Surrogate-model predictions

α-Al2O3, Be on Al's site next to In on Al's site
functional: surrogate HSE06
energy lowering upon pairing, Be_Al(0) + In_Al(0) → Be_Al–In_Al(0): 0.23 eV

zinc-blende ZnS in F-43m, Br on S's site next to Zr on Zn's site
functional: ML-estimated HSE06
binding energy (positive if they attract) (Br_S(-1) + Zr_Zn(0) → Br_S–Zr_Zn(-1)): 0.7 eV

cuprite Cu2O, substitutional Zn on the Cu site adjacent to an extra C atom between lattice sites
functional: estimated HSE06
binding energy (positive if they attract) (between neutral defects): 1.48 eV

beta-Ga2O3 in C2/m, B on Ga's site next to interstitial Li
functional: estimated HSE06
association energy for B_Ga(+1) + Li_i(+1) → B_Ga–Li_i(+2): 0.16 eV

rutile TiO2, Mn at a Ti site paired with an O interstitial
functional: ML-estimated HSE06
fixed-charge binding energy (q = +2): 0.17 eV

hexagonal La2O3, Fe-on-La substitution as a nearest neighbour of the Be_La substitutional defect
functional: ML-predicted HSE06
binding energy associated with Be_La(+1) + Fe_La(0) → Be_La–Fe_La(+1): 0.66 eV

diamond cubic Si, nearest-neighbour configuration of a single Mn interstitial and the In-on-Si substitution
functional: estimated HSE06
binding energy, neutral complex from neutral partners: 1.54 eV

4H-SiC in P63mc, substitutional O on the C sublattice paired with interstitial Cu
functional: ML-predicted HSE06
energy lowering upon pairing, O_C(0) + Cu_i(0) → O_C–Cu_i(0): 1.71 eV

zinc-blende AlAs in F-43m, nearest-neighbour pair of substitutional Mn on the Al site and the Sr-on-Al substitution
functional: ML-predicted HSE06
binding energy for E_F pinned at the valence band's top: 0.1 eV

β-Si3N4, substitutional Sn on the Si site with the C_Si substitutional defect as its nearest neighbour
functional: ML-estimated HSE06
energy released by the reaction C_Si(0) + Sn_Si(0) → C_Si–Sn_Si(0): 0.45 eV

zinc-blende GeSi, complex of a vanadium interstitial and a F interstitial, compositionally ordered alloy
functional: ML-predicted HSE06
binding energy (positive if they attract) (F_i(-1) + vanadium_i(+1) → F_i–vanadium_i(0)): 0.81 eV

antiferrodistortive SrTiO3, Ga_Sr-Sc_Ti complex
functional: estimated HSE06
binding energy (positive if they attract) (Fermi level at the host's own trapped hole's level): 0.07 eV

polar orthorhombic HfO2, Ba on Hf's site next to N on O's site
functional: ML-predicted HSE06
stabilization energy of the pair in Ba_Hf(-2) + N_O(-1) → Ba_Hf–N_O(-3): -0.7 eV

wurtzite BeO in P63mc, nearest-neighbor pair of the O vacancy and an In atom occupying a Be site
functional: ML-HSE06
binding energy when E_F lies at mid-gap: 2.93 eV

h-BN in P63/mmc, Mg on B's site next to Sn on B's site
functional: ML-HSE06
binding energy for E_F pinned at the valence band's top: 0.41 eV

rhombohedral LaAlO3, nearest-neighbor pair of W substituting for La and Ge on the La site
functional: estimated HSE06
fixed-charge binding energy for Ge_La(+1) + W_La(+3) → Ge_La–W_La(+4): 0.34 eV

hafnon (HfSiO4), B on the Si site next to a Sr atom occupying a Si site
functional: surrogate HSE06
binding energy with the Fermi level at the valence band's top: 0.8 eV

InGaZnO4 in P2/m, nearest-neighbor pair of the Zn vacancy and Si in place of one Zn atom, an ordered alloy
functional: surrogate HSE06
neutral binding energy: 5.39 eV

2H-MoS2 in P63/mmc, Ta_Mo-Ti_Mo complex
functional: ML-estimated HSE06
binding energy (positive if they attract) (between neutral defects): -0.04 eV

sphalerite ZnSe, Sr occupying one Zn site and Lu on the Zn sublattice on neighbouring sites
functional: surrogate HSE06
pair binding energy at total charge +1: 0.01 eV

α-quartz SiO2, substitutional lithium on the silicon sublattice beside aluminum on the silicon site
functional: ML-HSE06
association energy for Al_Si(-1) + Li_Si(+1) → Al_Si–Li_Si(0): 1.9 eV

wurtzite GaN, S on N's site next to W on Ga's site
functional: surrogate HSE06
defect-pair binding energy for S_N(+1) + W_Ga(0) + e⁻ → S_N–W_Ga(0): 0.49 eV

cubic diamond (C), Pt_C-Na_i pair
functional: ML-HSE06
energy gain upon Pt_C(+1) + Na_i(+1) → Pt_C–Na_i(+2): -0.19 eV

wurtzite ZnO, one Se atom in place of a host O atom next to an interstitial C atom
functional: estimated HSE06
charge-conserving binding energy for Se_O(0) + C_i(+2) → Se_O–C_i(+2): 0.23 eV

zinc-blende InP in F-43m, single S atom replacing P adjacent to one P atom in an interstitial position
functional: surrogate HSE06
binding energy of the complex formed via S_P(+1) + P_i(0) → S_P–P_i(+1): 0.11 eV

cubic Y2O3, Sn on Y's site next to interstitial Co
functional: ML-estimated HSE06
binding energy with pair and constituents neutral: 1.76 eV

zinc-blende GaAs in F-43m, Cd on Ga's site next to Cu on Ga's site
functional: estimated HSE06
charge-neutral pair binding energy: 0.19 eV

bixbyite In2O3, tin on the indium site beside a Fe_In substitution
functional: estimated HSE06
neutral-state association energy: 0.51 eV

wurtzite AlN, complex of a B atom occupying an Al site and interstitial C
functional: estimated HSE06
charge-neutral pair binding energy: 1.86 eV

Hf0.5Zr0.5O2 in hafnia's polar orthorhombic form, with Hf and Zr in alternate (001) planes, La on Zr's site next to Ti on Zr's site
functional: surrogate HSE06
complex binding energy for total charge +1: 0.44 eV

rutile SnO2 in P42/mnm, Al on Sn's site next to interstitial Cu
functional: ML-predicted HSE06
binding energy (attraction positive) for Al_Sn(-1) + Cu_i(+1) → Al_Sn–Cu_i(0): 0.94 eV

α-Ge, substitutional Te on the Ge sublattice paired with an extra, interstitial O atom
functional: ML-HSE06
binding energy (Fermi level at mid-gap): 0.11 eV